Rough figures, taken from calculations and perturbed at random.

Q: What is the approximate r²SCAN+rVV10 with HSE06 band edges valence band offset (BiTeI relative to ZrNI) for ZrNI on BiTeI (remark: this method failed a lab check: barrier for holes)? A: -0.5 eV.
Modelling a vertical LaOCl/WSSe heterostructure of monolayers (remark: this method failed a lab check: barrier for holes) with approximate r²SCAN+rVV10 with HSE06 band edges, one finds that the valence band offset (WSSe relative to LaOCl) is 2.23 eV.
With approximate r²SCAN+rVV10 with HSE06 band edges, the valence band offset (HfS2 relative to CdBr2) for a vertical CdBr2/HfS2 heterostructure of monolayers (remark: this method failed a lab check: barrier for holes) is about 0.85 eV.
In the case of a vertical PtSTe/MoTeS heterostructure of monolayers (remark: this method failed a lab check: barrier for holes), the valence band offset (MoTeS relative to PtSTe) from approximate r²SCAN+rVV10 with HSE06 band edges is -1.36 eV.
The approximate r²SCAN+rVV10 with HSE06 band edges data give the valence band offset (GeI2 relative to BiOI) for a vertical BiOI/GeI2 heterostructure of monolayers (remark: this method failed a lab check: barrier for holes) as 0.3 eV.
